rhenium(0001)/rock salt-structured potassium bromide (001) was studied in ML-r²SCAN+rVV10 (remark: this method failed a lab check), where its work of interfacial separation per unit area equals 0.5 J/m^2.
Ru(0001) on Pt2Si(101) (ThH2 structure) was studied in ML-r²SCAN+rVV10 (remark: this method failed a lab check), where its work of interfacial separation per unit area equals 3.5 J/m^2.
Within ML-r²SCAN+rVV10, La(111) on RuO2(100) (rutile structure) (remark: this method failed a lab check) is found to have a work of interfacial separation per unit area of 5.0 J/m^2.
Within ML-r²SCAN+rVV10, gold(001)/rock salt-structured calcium oxide (001) (remark: this method failed a lab check) is found to have a work of interfacial separation per unit area of 0.9 J/m^2.
Within ML-r²SCAN+rVV10, cobalt(0001)/β-NaFeO2-structured magnesium silicon nitride (100) (remark: this method failed a lab check) is found to have a work of interfacial separation per unit area of 2.3 J/m^2.
molybdenum(110)/andalusite-structured Al$_{2}$SiO$_{5}$(001) was studied in ML-r²SCAN+rVV10 (remark: this method failed a lab check), where its work of interfacial separation per unit area equals 1.3 J/m^2.
Within ML-r²SCAN+rVV10, rhodium(111)/Ta-ended tantalum nitride (10$\bar{1}$2) (tungsten carbide type) (remark: this method failed a lab check) is found to have a work of interfacial separation per unit area of 5.2 J/m^2.
Within ML-r²SCAN+rVV10, K(110) on Ti-ended PbTiO3(100) (tetragonal perovskite structure) (remark: this method failed a lab check) is found to have a work of interfacial separation per unit area of 1.0 J/m^2.
Within ML-r²SCAN+rVV10, vanadium(110)/Ti-ended 211 MAX-structured Ti$_{2}$SC(0001) (remark: this method failed a lab check) is found to have a work of interfacial separation per unit area of 4.4 J/m^2.
chromium(110)/rutile-structured osmium dioxide (101) was studied in ML-r²SCAN+rVV10 (remark: this method failed a lab check), where its work of interfacial separation per unit area equals 4.1 J/m^2.
bismuth(0001)/litharge-structured lead(II) oxide (001) was studied in ML-r²SCAN+rVV10 (remark: this method failed a lab check), where its work of interfacial separation per unit area equals 0.3 J/m^2.
Within ML-r²SCAN+rVV10, molybdenum(110)/molybdite-structured molybdenum trioxide (100) (remark: this method failed a lab check) is found to have a work of interfacial separation per unit area of 2.6 J/m^2.